Rough figures, taken from calculations and perturbed at random

Within approximate HSE, hydrogen at an interstitial site adjacent to a nitrogen-on-carbon substitution in 4H-carborundum is found to have a (2+/0) charge transition level above the VBM of 1.07 eV.
Within approximate r²SCAN, interstitial tantalum diffusion in fluorite-type calcium difluoride (q=+2, unpaired electrons: 1) is found to have a migration barrier for 3D diffusion of 2.85 eV.
C on As's site next to S on As's site in zinc-blende GaAs (space group F-43m) was studied in approximate HSE, where its Eb for EF at the VBM (positive if bound) equals 0.47 eV.
Within approximate HSE, a tellurium monovacancy adjacent to an arsenic-on-tellurium substitution in CdTe (cadmium(II) telluride) (remark: the host may rearrange around As_Te–v_Te(-1)) is found to have an Eb for (As_Te–V_Te)[1−] from As_Te[1−] + V_Te[0] (positive if bound) of 0.1 eV.